Machine-learning estimates, not calculations

When C2/m MgV2O6(10-1) on F-43m GaP(110) is calculated with ML-r2SCAN+rVV10, the work of separation is 0.36 J/m².
When cubic HfMo2(110) grown on orthorhombic Pd3S(001) is calculated with ML-r2SCAN+rVV10, the work of separation is 4.72 J/m².
When orthorhombic Ta5B6(010) grown on orthorhombic Sr2Ge(100) is calculated with ML-r2SCAN+rVV10 (remark: this method failed a lab check: work of separation), the work of separation is 1.72 J/m².
We ran ML-r2SCAN+rVV10 on tetragonal ZnSnAs2(101) grown on hexagonal MoSe2(0001) and found that its work of separation is 0.25 J/m².
When Fd-3m LaPt2(100) on F-43m ZnTe(100) is calculated with ML-r2SCAN+rVV10 (remark: this method failed a lab check: work of separation), the work of separation is 1.85 J/m².
When tetragonal Mo5Si3(110) grown on trigonal GaPO4(10-12) is calculated with ML-r2SCAN+rVV10 (remark: this method failed a lab check: work of separation), the work of separation is 2.3 J/m².
We ran ML-r2SCAN+rVV10 on trigonal SrZn2P2(10-11) grown on orthorhombic MgSiN2(100) and found that its work of separation is 1.11 J/m².
When the GaN(11−20)–Cu(111) interface is calculated with ML-r2SCAN+rVV10 (remark: this method failed its lab check), the work of separation is 1.77 J/m².
We ran ML-r2SCAN+rVV10 on tetragonal CuInSe2(110) grown on rhombohedral KBiS2(10-14) and found that its work of separation is 0.49 J/m².
We ran ML-r2SCAN+rVV10 on cubic Ta(110) grown on triclinic Ca2V2O7(101) (remark: this method failed a lab check: work of separation) and found that its work of separation is 1.57 J/m².
When rhombohedral Bi3Se4(0001) grown on hexagonal InGaO3(0001) is calculated with ML-r2SCAN+rVV10 (remark: this method failed a lab check: work of separation), the work of separation is 0.28 J/m².
When the Y2Si2O7(111)–Cu(111) interface is calculated with ML-r2SCAN+rVV10 (remark: this method failed a lab check: a work of adhesion's change between two substrates), the work of separation is 0.79 J/m².
We ran ML-r2SCAN+rVV10 on C2/m Pt3Si(11-1) on P42/mnm TaO2(100) and found that its work of separation is 2.13 J/m².
We ran ML-r2SCAN+rVV10 on cubic SrO(100) grown on monoclinic ZnV2O6(001) and found that its work of separation is 0.75 J/m².
We ran ML-r2SCAN+rVV10 on rhombohedral KTbS2(10-14) grown on orthorhombic BaPbO3(001) and found that its work of separation is 0.93 J/m².
We ran ML-r2SCAN+rVV10 on trigonal PtSe2(0001) grown on tetragonal NaMgAs(001) (remark: this method failed a lab check: work of separation) and found that its work of separation is 0.41 J/m².
We ran ML-r2SCAN+rVV10 on tetragonal NbGa3(112) grown on cubic Pt(100) and found that its work of separation is 4.34 J/m².
We ran ML-r2SCAN+rVV10 on Pmmn Ag3Sn(021) on Cmcm ZrTe5(010) and found that its work of separation is 0.49 J/m².
We ran ML-r2SCAN+rVV10 on tetragonal CoPt(101) grown on tetragonal AlInAs2(100) [zincblende (110)] (remark: this method failed a lab check: work of separation) and found that its work of separation is 2.11 J/m².
When cubic TlCl(100) grown on orthorhombic La3TaO7(100) is calculated with ML-r2SCAN+rVV10, the work of separation is 1.14 J/m².
When tetragonal CuAl2(110) grown on monoclinic CoGe(110) is calculated with ML-r2SCAN+rVV10, the work of separation is 3.26 J/m².
We ran ML-r2SCAN+rVV10 on orthorhombic BaSiN2(010) grown on orthorhombic TlF(100) and found that its work of separation is 0.35 J/m².
We ran ML-r2SCAN+rVV10 on orthorhombic Ag3Sn(100) grown on orthorhombic CuTe(001) and found that its work of separation is 0.6 J/m².
We ran ML-r2SCAN+rVV10 on P21/c MoO2(10-1) on R-3m CaCN2(01-12) (remark: this method failed a lab check: work of separation) and found that its work of separation is 0.84 J/m².
We ran ML-r2SCAN+rVV10 on tetragonal CoPt(001) grown on orthorhombic W2C(111) and found that its work of separation is 4.67 J/m².
When rhombohedral SrCN2(01-12) grown on orthorhombic InOF(100) is calculated with ML-r2SCAN+rVV10, the work of separation is 1.45 J/m².
When Fm-3m La(110) on P6/mmm TiB2(10-12) is calculated with ML-r2SCAN+rVV10, the work of separation is 3.3 J/m².
When orthorhombic ScSi(001) grown on trigonal SiO2(10-10) is calculated with ML-r2SCAN+rVV10 (remark: this method failed a lab check: work of separation), the work of separation is 2.7 J/m².
We ran ML-r2SCAN+rVV10 on orthorhombic NiSi(001) grown on cubic Li(100) and found that its work of separation is 2.61 J/m².
When Fm-3m ErSb(100) on Pm-3m LuPd(100) is calculated with ML-r2SCAN+rVV10, the work of separation is 2.04 J/m².
When TaN(10-10) (P-6m2) grown on hexagonal AgAlO2(10-10) is calculated with ML-r2SCAN+rVV10 (remark: this method failed a lab check: work of separation), the work of separation is 1.15 J/m².
We ran ML-r2SCAN+rVV10 on cubic Pd(110) grown on tetragonal Mo2N(001) and found that its work of separation is 3.53 J/m².